Surrogate-model predictions

## wurtzite ZnO (space group P63mc), interstitial Zn atom paired with a single Sn atom replacing Zn at nearest-neighbour distance
ML-predicted HSE06 results
binding energy of the neutral pair: 0.05 eV

## wurtzite AlN, Ti_Al-Fe_i complex
ML-HSE06 results
remark: shallow levels aren't counted
position of the 0/-1 level above the VBM: 4.78 eV

## monoclinic HfO2, Fe on Hf's site next to Ta on Hf's site
ML-predicted HSE06 results
defect-pair binding energy for Fe_Hf(-2) + Ta_Hf(0) → Fe_Hf–Ta_Hf(-2): 0.16 eV

## hafnon, HfSiO4, one Hf atom in place of a host Si atom as a nearest neighbour of the Cl interstitial
ML-HSE06 results
binding energy evaluated at the valence band's top: 0.56 eV